cubic GaP(100)/tetragonal Cu2WS4(001) stack by ML-r²SCAN+rVV10 with HSE06 band edges → valence-band edge of GaP above that of Cu2WS4 1.60 eV
tetragonal CsAuCl3(001)/cubic SrS(100) stack by ML-r²SCAN+rVV10 with HSE06 band edges → valence-band edge of CsAuCl3 above that of SrS -0.24 eV
Cmcm CaPtO3(010) on R-3m GaGeTe(0001), fit 2 by ML-r²SCAN+rVV10 with HSE06 band edges → valence-band edge of CaPtO3 above that of GaGeTe -0.47 eV
cubic CoCr2O4(100)/tetragonal TmOI(001) stack by ML-r²SCAN+rVV10 with HSE06 band edges (remark: 4f levels left out) → valence-band edge of CoCr2O4 above that of TmOI -0.26 eV
orthorhombic La2TiO5(100)/tetragonal CuInS2(103) stack by ML-r²SCAN+rVV10 with HSE06 band edges → valence-band edge of La2TiO5 above that of CuInS2 -2.29 eV
Pna21 MgGeN2(010) on P42/mnm NiF2(100) by ML-r²SCAN+rVV10 with HSE06 band edges → valence-band edge of MgGeN2 above that of NiF2 1.00 eV
cubic Cs2PtCl6(111)/cubic SrMnO3(111) stack by ML-r²SCAN+rVV10 with HSE06 band edges → valence-band edge of Cs2PtCl6 above that of SrMnO3 -1.15 eV
cubic SrTe(100)/rhombohedral RbLuO2(0001) stack by ML-r²SCAN+rVV10 with HSE06 band edges → valence-band edge of SrTe above that of RbLuO2 -1.63 eV
P2/c InTaO4(11-1) on I-42d AgGaTe2(110) by ML-r²SCAN+rVV10 with HSE06 band edges → valence-band edge of InTaO4 above that of AgGaTe2 -3.08 eV
trigonal Te(10-10)/orthorhombic AlInN2(100) [wurtzite (11-20)] stack by ML-r²SCAN+rVV10 with HSE06 band edges → valence-band edge of Te above that of AlInN2 1.60 eV
tetragonal Ba3TiS5(001)/tetragonal AlGaAs2(001) [zincblende (100)] stack by ML-r²SCAN+rVV10 with HSE06 band edges → valence-band edge of Ba3TiS5 above that of AlGaAs2 -0.55 eV
P4/nmm BaZrN2(001) on Imma Hg2PdO4(010) [spinel (110)], fit 2 by ML-r²SCAN+rVV10 with HSE06 band edges → valence-band edge of BaZrN2 above that of Hg2PdO4 0.59 eV
orthorhombic Sr3P4(010)/hexagonal WSe2(0001) stack by ML-r²SCAN+rVV10 with HSE06 band edges → valence-band edge of Sr3P4 above that of WSe2 0.65 eV
orthorhombic LaOS(201)/hexagonal CdSe(10-10) stack by ML-r²SCAN+rVV10 with HSE06 band edges → valence-band edge of LaOS above that of CdSe 0.60 eV
P3121 GeO2(10-10) on C2/c SrAl4O7(110) by ML-r²SCAN+rVV10 with HSE06 band edges → valence-band edge of GeO2 above that of SrAl4O7 -1.10 eV
monoclinic HfZrO4(001) [ferroelectric hafnia (100)]/cubic SrF2(110) stack by ML-r²SCAN+rVV10 with HSE06 band edges → valence-band edge of HfZrO4 above that of SrF2 2.25 eV
trigonal MgCl2(0001)/rhombohedral GeTe(11-20) stack by ML-r²SCAN+rVV10 with HSE06 band edges → valence-band edge of MgCl2 above that of GeTe -4.27 eV
cubic SrO(100)/monoclinic Ca3WO6(010) stack by ML-r²SCAN+rVV10 with HSE06 band edges → valence-band edge of SrO above that of Ca3WO6 0.99 eV
R-3c AlF3(10-14) on Fm-3m GeTe(110) by ML-r²SCAN+rVV10 with HSE06 band edges → valence-band edge of AlF3 above that of GeTe -7.25 eV
cubic GaN(110)/orthorhombic BiTaO4(110) stack by ML-r²SCAN+rVV10 with HSE06 band edges → valence-band edge of GaN above that of BiTaO4 1.25 eV
tetragonal Cu2ZnSiTe4(103)/TiO2(110) (P42/mnm) stack by ML-r²SCAN+rVV10 with HSE06 band edges → valence-band edge of Cu2ZnSiTe4 above that of TiO2 2.92 eV
tetragonal TlInTe2(110)/cubic Dy2O3(110) stack by ML-r²SCAN+rVV10 with HSE06 band edges (remark: 4f levels left out) → valence-band edge of TlInTe2 above that of Dy2O3 2.26 eV
orthorhombic AgCu2PS4(110)/cubic PbPo(100) stack by ML-r²SCAN+rVV10 with HSE06 band edges → valence-band edge of AgCu2PS4 above that of PbPo -0.94 eV
Pnma BaBr2(001) on Imma NiFe2O4(100) [spinel (110)] by ML-r²SCAN+rVV10 with HSE06 band edges → valence-band edge of BaBr2 above that of NiFe2O4 -0.65 eV
tetragonal MgGeAs2(100)/trigonal CaZn2As2(10-11) stack by ML-r²SCAN+rVV10 with HSE06 band edges → valence-band edge of MgGeAs2 above that of CaZn2As2 -0.53 eV
tetragonal BaMoO4(001)/rhombohedral RbNdS2(10-14) stack, lattice match 2 by ML-r²SCAN+rVV10 with HSE06 band edges (remark: 4f levels left out) → valence-band edge of BaMoO4 above that of RbNdS2 -2.70 eV
I4/mmm Ca2ZnN2(110) on Pm-3m BaSnO3(110) by ML-r²SCAN+rVV10 with HSE06 band edges → valence-band edge of Ca2ZnN2 above that of BaSnO3 2.45 eV
cubic CaS(100)/SiC(110) (F-43m) stack by ML-r²SCAN+rVV10 with HSE06 band edges → valence-band edge of CaS above that of SiC -0.67 eV
Fm-3m CaF2(110) on Fm-3m Rb2Te(110) by ML-r²SCAN+rVV10 with HSE06 band edges → valence-band edge of CaF2 above that of Rb2Te -5.14 eV
tetragonal SrWO4(101)/cubic SrTiO3(100) stack by ML-r²SCAN+rVV10 with HSE06 band edges → valence-band edge of SrWO4 above that of SrTiO3 -1.13 eV
rhombohedral RbDyS2(11-20)/hexagonal MoSe2(0001) stack by ML-r²SCAN+rVV10 with HSE06 band edges (remark: 4f levels left out) → valence-band edge of RbDyS2 above that of MoSe2 -0.15 eV
orthorhombic BiNbO4(010)/TiO2(101) (I41/amd) stack by ML-r²SCAN+rVV10 with HSE06 band edges → valence-band edge of BiNbO4 above that of TiO2 1.73 eV